Surrogate-model predictions

According to ML-HSE06, interstitial Ni as a nearest neighbour of F on the As sublattice in zinc-blende GaAs [F-43m] (remark: shallow levels aren't counted) has a +2/0 level, VBM-referenced of 0.61 eV.
At the ML-predicted HSE06 level, the first-neighbour pair formed by a single Te atom replacing O and an extra O atom between lattice sites in monoclinic HfO2 [P21/c] (remark: shallow levels aren't counted) shows a +4/+2 level relative to the VBM of 1.47 eV.
According to estimated HSE06, substitutional Sr on the Si site as a nearest neighbour of the C_O substitutional defect in α-quartz SiO2 (remark: shallow levels aren't counted) has an energy of the -3/-4 transition above the valence band top of 6.8 eV.
According to ML-estimated HSE06, the Y-on-Ga substitution in the first coordination shell of substitutional Zn on the Ga site in wurtzite GaN has a neutral-state association energy of 0.12 eV.
According to ML-estimated HSE06, the S_As-Ni_i pair in CuAu-type InGaAs2 (an ordered alloy) has an energy released by the reaction S_As(+1) + Ni_i(0) → S_As–Ni_i(+1) of 0.09 eV.
According to ML-r2SCAN, vacancy-assisted Fe on Co sites (with V_Co) in hcp Co has a migration enthalpy of 0.77 eV.
According to estimated HSE06, Si on the Zn sublattice directly beside substitutional Sn on the In site in InGaZnO4 [P2/m] (an ordered alloy) has a complex binding energy, Si_Zn(+2) + Sn_In(+1) → Si_Zn–Sn_In(+3) of -0.65 eV.
According to estimated HSE06, substitutional In on the Sc site directly beside the F-on-O substitution in cubic Sc2O3 [Ia-3] (remark: shallow levels aren't counted) has a +1/-1 level relative to the VBM of 4.8 eV.
According to surrogate HSE06, Al at a Si site next to Zn on the C site in 4H-SiC has an association energy for Al_Si(-1) + Zn_C(0) → Al_Si–Zn_C(-1) of 0.46 eV.
At the estimated HSE06 level, a nearest-neighbor pair of a Be_i interstitial and sodium at a tin site in rutile SnO2 (remark: shallow levels aren't counted) shows a (+1/0) level measured from the valence band maximum of 0.33 eV.
According to ML-predicted HSE06, Al on B's site next to Y on B's site in cubic BN has a pair binding energy at total charge +1 of 0.18 eV.
According to estimated HSE06, the 1NN complex of O substituting for Se with Ti on the W sublattice in bulk 2H-WSe2 has a complex binding energy for total charge -2 of 0.32 eV.
According to ML-estimated HSE06, La on Ga's site next to Zr on Ga's site in β-Ga2O3 (remark: shallow levels aren't counted) has a +2/+1 level relative to the VBM of 0.32 eV.
According to estimated HSE06, the nearest-neighbour configuration of one Mg atom in place of a host Hf atom and substitutional Ca on the Zr site in HfZrO4 [Pc] (an ordered alloy) (remark: shallow levels aren't counted) has a -1/-2 thermodynamic level (from VBM) of 1.32 eV.
At the ML-predicted HSE06 level, a Sr atom occupying a Zn site beside Na substituting for Zn in zinc-blende ZnS (remark: shallow levels aren't counted) shows a 0/-1 charge-state transition energy above the VBM of 0.19 eV.
At the ML-estimated HSE06 level, the Zr_Mo substitutional defect in the first coordination shell of Ba substituting for Mo in molybdenite (MoS2) [P63/mmc] shows a defect-pair binding energy for Ba_Mo(0) + Zr_Mo(-2) + 2 h⁺ → Ba_Mo–Zr_Mo(0) of 1.21 eV.
At the ML-predicted r2SCAN level, interstitial Ni in charge state +3 in α-Al2O3 shows a long-range migration barrier of 3.33 eV.
According to estimated r2SCAN, sulfur hopping via vacancies in ZnTe [F-43m] (zinc-blende, on Te's site, paired with a vacancy of Te, charge 0) has an activation energy for migration of 1.93 eV.
According to ML-predicted HSE06, a single Li interstitial immediately neighbouring a vacancy left by a missing N atom in β-Si3N4 (remark: shallow levels aren't counted) has a position of the 0/-1 level above the VBM of 3.89 eV.
At the ML-HSE06 level, a complex of an extra, interstitial C atom and a Ni interstitial in silicon shows a binding energy of the neutral pair of 0.88 eV.
According to ML-estimated HSE06, the 0 state of the interstitial P atom in Si2N2O (orthorhombic) has a hopping barrier for long-range diffusion of 0.86 eV.
According to estimated DFT-r2SCAN, vanadium migration by the interstitial mechanism in HfSiO4 [I41/amd] (zircon-type, charge +5) has a migration barrier of 1.19 eV.
According to surrogate HSE06, the Hf_Zn-Li_Zn complex in B4 ZnO has a binding energy (positive if they attract) (Hf_Zn(+2) + Li_Zn(-1) → Hf_Zn–Li_Zn(+1)) of 1.11 eV.
At the ML-HSE06 level, the interstitial Co atom in charge state 0 in rhombohedral LaAlO3 shows a hopping barrier for long-range diffusion of 1.44 eV.